Approximate values from a learned model for materials that may not exist.

We ran ML-r2SCAN+rVV10 on hexagonal MoSe$_{2}$(0001) grown on palmierite-type Sr$_{3}$V$_{2}$O$_{8}$(0001) (remark: this method failed a lab check) and found that its work of interfacial separation is 0.35 J/m².
We ran ML-r2SCAN+rVV10 on orthorhombic InGaN$_{2}$(100) [wurtzite (11-20)] grown on tetragonal YSi$_{2}$(103) (remark: this method failed a lab check) and found that its work of interfacial separation is 2.07 J/m².
When half-Heusler YPtSb(110) grown on orthorhombic TlI(010) is calculated with ML-r2SCAN+rVV10 (remark: this method failed a lab check), the work of interfacial separation is 0.77 J/m².
We ran ML-r2SCAN+rVV10 on Cmce LaOS(201) on P4mm BaTiO3(100) (remark: this method failed a lab check) and found that its work of interfacial separation is 1.46 J/m².
We ran ML-r2SCAN+rVV10 on orthorhombic SiS$_{2}$(100) grown on wurtzite-stannite Cu$_{2}$MgSiSe$_{4}$(110) (remark: this method failed a lab check) and found that its work of interfacial separation is 0.17 J/m².
We ran ML-r2SCAN+rVV10 on cubic ScN(100) grown on tetragonal SnO$_{2}$(110), lattice match 4 (remark: this method failed a lab check) and found that its work of interfacial separation is 1.08 J/m².
When B2 YAg(111) grown on β-W(111) is calculated with ML-r2SCAN+rVV10 (remark: this method failed a lab check), the work of interfacial separation is 3.91 J/m².
We ran ML-r2SCAN+rVV10 on CsCl-type YbIn(110) grown on tetragonal BaZrN$_{2}$(001) (remark: this method failed a lab check) and found that its work of interfacial separation is 0.95 J/m².
When I41/amd TbPO4(100) on P-3m1 MgCl2(0001) is calculated with ML-r2SCAN+rVV10 (remark: this method failed a lab check), the work of interfacial separation is 0.29 J/m².
We ran ML-r2SCAN+rVV10 on zircon-type YVO$_{4}$(100) grown on tetragonal Cu$_{2}$HgSiTe$_{4}$(103) (remark: this method failed a lab check) and found that its work of interfacial separation is 0.50 J/m².
When cubic Ge(111) grown on antifluorite Na$_{2}$O(111) is calculated with ML-r2SCAN+rVV10 (remark: this method failed a lab check), the work of interfacial separation is 0.53 J/m².
When rhombohedral KDyS$_{2}$(0001) grown on cubic MgTe$_{2}$(110) is calculated with ML-r2SCAN+rVV10 (remark: this method failed a lab check), the work of interfacial separation is 0.28 J/m².
We ran ML-r2SCAN+rVV10 on tetragonal BaSrTi$_{2}$O$_{6}$(100) [perovskite (110)] grown on orthorhombic SrV$_{2}$O$_{6}$(101), lattice match 2 (remark: this method failed a lab check) and found that its work of interfacial separation is 0.95 J/m².
When Fm-3m PrH2(111) on I-42d AgAlSe2(103) is calculated with ML-r2SCAN+rVV10 (remark: this method failed a lab check), the work of interfacial separation is 1.39 J/m².
We ran ML-r2SCAN+rVV10 on orthorhombic BaGeO$_{3}$(001) grown on monoclinic B$_{4}$C(010) (remark: this method failed a lab check) and found that its work of interfacial separation is 1.92 J/m².
We ran ML-r2SCAN+rVV10 on Chevrel-phase Mo$_{3}$Te$_{4}$(10-11) grown on NaCl-type NdSb(100) (remark: this method failed a lab check) and found that its work of interfacial separation is 0.73 J/m².
We ran ML-r2SCAN+rVV10 on cubic MgAg(100) grown on MAX-phase Ti$_{2}$AlN(0001) (remark: this method failed a lab check) and found that its work of interfacial separation is 3.23 J/m².
We ran ML-r2SCAN+rVV10 on F-43m SiGe(110) on I-42d CuGaS2(110) (remark: this method failed a lab check) and found that its work of interfacial separation is 1.89 J/m².
When Ibam SiS2(110) on R-3 BaSnF6(10-10) is calculated with ML-r2SCAN+rVV10 (remark: this method failed a lab check), the work of interfacial separation is 0.17 J/m².
When Fm-3m KCl(100) on P-3m1 CaO2H2(0001) is calculated with ML-r2SCAN+rVV10 (remark: this method failed a lab check), the work of interfacial separation is 0.28 J/m².
We ran ML-r2SCAN+rVV10 on R-3m PtCoO2(01-12) on P21/c La2SiO5(100) (remark: this method failed a lab check) and found that its work of interfacial separation is 1.05 J/m².
We ran ML-r2SCAN+rVV10 on Fm-3m VN(100) on Fm-3m NaCl(100) (remark: this method failed a lab check) and found that its work of interfacial separation is 0.42 J/m².
We ran ML-r2SCAN+rVV10 on tetragonal Ga$_{2}$Te$_{5}$(100) grown on rhombohedral MgAl$_{2}$Se$_{4}$(0001) (remark: this method failed a lab check) and found that its work of interfacial separation is 0.16 J/m².
We ran ML-r2SCAN+rVV10 on orthorhombic V$_{2}$B$_{3}$(111) grown on orthorhombic Pt$_{2}$Ge$_{3}$(100) (remark: this method failed a lab check) and found that its work of interfacial separation is 2.91 J/m².